Q: What does ML-r2SCAN give for a (10-10)-oriented Mn6NbGa3B2Mo surface in P-3, trigonal?
A: The adsorption energy of O by r2SCAN is -1.58 eV.

Q: What does ML-r2SCAN give for a-FeCrTiB (atomic ratio Fe:Cr:Ti:B = 53:10:8:29) (remark: a learned potential made the glass)?
A: The density is 6.71 g/cm³.

Q: What does ML-r2SCAN+rVV10 with HSE06 band edges give for AlP(110) [F-43m] contacted by TaP(001) [I4_1md] (remark: this method failed a lab check)?
A: The electron barrier is 0.81 eV.

Task: estimate the ML-HSE06 result for a neutral O vacancy in SrY2Ge4O12 in Cmme (O-rich).
Answer: defect formation energy 3.50 eV

Task: estimate the ML-r2SCAN+rVV10 result for the (10-11) surface of Al2Se3 in P61.
Answer: surface energy 0.58 J/m2

Q: What does ML-r2SCAN give for YAg3 in Pm-3n, cubic?
A: The plasma frequency is 3.02 eV.

Q: What does ML-r2SCAN give for a (10-1)-oriented Ni3IrSi4 surface in Pm, monoclinic?
A: The adsorption energy of S by r2SCAN is -1.48 eV.

Task: estimate the ML-r2SCAN result for Sc8Ga2Sn in C2/m.
Answer: plasma frequency 1.46 eV

Task: estimate the ML-r2SCAN+rVV10 result for Li2Ba2SbAs in P-6m2, hexagonal.
Answer: shear modulus 25.7 GPa

Task: estimate the ML-r2SCAN result for amorphous SiO2/HfO2 with an oxide layer of 75% P and 25% Al (remark: a learned potential made the glass; this method failed a lab check; the HfO2 is largely crystalline).
Answer: threshold shift -0.281 V

Q: What does ML-HSE06 give for a substitutional nitrogen impurity at the selenium site (N_Se) in InSe2 in C2/c, monoclinic (remark: further charges may be stable)?
A: The transition level above valence band (0/-1) is 0.59 eV.

Task: estimate the ML-r2SCAN+rVV10 with HSE06 band edges result for TmN(100) [Fm-3m] grown on BaS(100) [Fm-3m] (remark: 4f levels left out).
Answer: valence offset (film less substrate) 1.51 eV

Task: estimate the ML-vdW-DF3-opt2 result for the (010) surface of Si3C in Immm.
Answer: work function 4.81 eV

Task: estimate the ML-r2SCAN result for glassy Al–La–O–N (26.1 at.% Al, 14.7 at.% La, 55 at.% O and 4.1 at.% N) (remark: a learned potential made the glass).
Answer: static dielectric constant 14.9

Q: What does ML-r2SCAN give for Cs2ClF·2H2O in Pmm2, orthorhombic?
A: The predicted band gap is 5.66 eV.

Task: estimate the ML-r2SCAN+rVV10 result for amorphous Hf73Si16Ti6La5 oxide (remark: a learned potential made the glass).
Answer: formation energy -3.58 eV/atom